# Neural-network predictions for materials that may not exist

Gd$_2$GeBr$_2$ (P$\bar{3}$m1) by ML-r²SCAN+rVV10 => electron effective mass 0.35 m₀
dilithium tartrate(111) (C222$_1$), from the bulk band edges by ML-r2SCAN => valence band maximum below the vacuum level 6.90 eV
WGa$_5$ intermetallic (P2/m) by ML-r2SCAN => bulk modulus 105 GPa
Ge$_2$(CN$_2$)N$_2$ (Aea2), Ge-site vacancy by ML-r²SCAN with HSE06 band edges (remark: further charges may be stable) => transition level ε(0/+1) measured from the VBM 1.72 eV
Ni8Ge2Sn (C2/m) by ML-r2SCAN => predicted E$_{gap}$ 0.00 eV
MnSeMoS$_7$(100) (C2/m) by ML-r²SCAN+D4 => workfunction 5.17 eV
MgCuAu2(100) slab (Fm-3m, cubic) by ML-r2SCAN => γ$_{surf}$ 1.22 J/m2
CrSi$_2$P$_4$ (R3m), P-site vacancy, at the allowed chemical potentials that minimize its formation energy by ML-r²SCAN with HSE06 band edges (remark: further charges may be stable) => defect formation enthalpy with the Fermi energy at midgap 2.11 eV
Lu2Si2O7 (P41212) by ML-r2SCAN => m$_h$* 9.1 m₀
Y$_4$Zn$_4$In$_3$Sn$_9$ intermetallic (I4mm) by ML-r2SCAN => bulk modulus 61 GPa
glassy B$_{0.28}$In$_{0.27}$Sn$_{0.24}$Si$_{0.21}$O$_x$ by ML-r²SCAN+rVV10 (remark: a learned potential made the glass) => E 83 GPa
glassy Ge–As–Te (24 at.% Ge, 15 at.% As and 61 at.% Te) by ML-r²SCAN+rVV10 (remark: a learned potential made the glass) => density ρ 5.32 g cm⁻³
YCu$_2$/AlAs (110) Schottky contact by ML-r2SCAN => energy per unit interface area -0.36 J/m2
copper mercury titanium sulfide Cu$_2$HgTiS$_4$ (P$\bar{4}$2m), temperature: 300 by ML-r2SCAN => direction-averaged phonon thermal conductivity of the isotopically pure crystal at room temperature from the Boltzmann transport equation with r2SCAN 1.18 W/(m K)
amorphous Al53Na35Ti12 oxide by ML-r²SCAN with HSE06's shift (remark: a learned potential made the glass; this method failed a lab check) => predicted Tauc optical gap 4.81 eV
TmNi2P2 (I4/mmm), (103) surface by ML-r2SCAN => γ$_{surf}$ 1.11 J/m2